Machine-learning estimates for real and hypothetical materials.

When a chlorine-for-oxygen substitution (Cl(O)) in Mg3Al2O6 (Pnnm, orthorhombic) (at the allowed chemical potentials that minimize its formation energy) is calculated with ML-r²SCAN with HSE06 band edges (remark: further charges may be stable), the ΔE_f(q = +1) with the Fermi energy at the VBM is -1.62 eV.

When Ba3In2WO9 (Immm) is calculated with ML-HSE06, the refractive index n is 2.05.

We ran ML-r²SCAN+rVV10 shifted to the HSE06 gap on H2SeBr6 (C2/c, monoclinic) and found that its energy at which direct absorption first reaches 10 per micrometre is 3.10 eV.

We ran ML-r²SCAN on Sn2AlPt9 (P4/mmm, tetragonal) and found that its imaginary dielectric function ε_2 (interband only) at 0.75 eV is 17.1.

When PtLa2Se (R-3m, rhombohedral) is calculated with ML-HSE06+D3, the ρ_calc is 8.49 g/cm³.

When InAcSe3 (P2_1/m, monoclinic) is calculated with ML-r²SCAN+rVV10, the F_vib(1000 K) is -493 meV per atom.

We ran ML-r²SCAN on InMgCaPF4 (C2/c, monoclinic) (absolute temperature 300 K) and found that its lattice thermal conductivity along the c axis is 1.49 W/m-K.

When Ba3Sb2S8 (P-3m1, trigonal) is calculated with ML-r²SCAN+rVV10, the hole effective mass m_h* in the (001) plane is 0.74 m_0.

When Sr2PdGa2 (C2/m) is calculated with ML-r²SCAN, the reflectance (λ = 450 nm) is 50.9 %.

When Cs2Fe2O(TaO4)2 (P-1) is calculated with ML-r²SCAN+U, the CB1–CB2 separation within the CBM spin channel is 0.01 eV.

We ran ML-r²SCAN on La2RhAl (P21/m) and found that its ω_p,max is 3.40 eV.

When Cu4PtIr3Mg2 (P-4m2, tetragonal) is calculated with ML-r²SCAN, the imaginary dielectric function ε_2 (interband only) at 1 eV is 44.7.